Output of a DFT surrogate for real and hypothetical materials:

Compound  Symmetry  Theory  n<sub>∞</sub>
K₃Sc₃US₈  R-3m  ML-r2SCAN shifted to the HSE06 gap with spin–orbit coupling  2.14
K3BiP2S8  P212121  ML-r2SCAN+rVV10 shifted to the HSE06 gap  2.24
Y<sub>6</sub>Tm<sub>2</sub>Te<sub>9</sub>S<sub>3</sub>  P-1, no. 2  ML-r2SCAN shifted to the HSE06 gap  2.79
Ba<sub>5</sub>Sb<sub>2</sub>O<sub>2</sub>  C2, no. 5  ML-r2SCAN+rVV10 shifted to the HSE06 gap  2.67
Sr<sub>8</sub>As<sub>5</sub>I  P-6m2, no. 187  ML-r2SCAN+rVV10 shifted to the HSE06 gap  2.73
HgAlIO<sub>6</sub>  P312, no. 149  ML-r2SCAN shifted to the HSE06 gap  1.98
Rb<sub>3</sub>Tm<sub>5</sub>Tl<sub>2</sub>Te<sub>10</sub>  P4cc, no. 103  ML-r2SCAN+rVV10 shifted to the HSE06 gap  2.74
Sr2YFeO5  Cmc21  ML-r2SCAN+U shifted to the HSE06 gap  1.92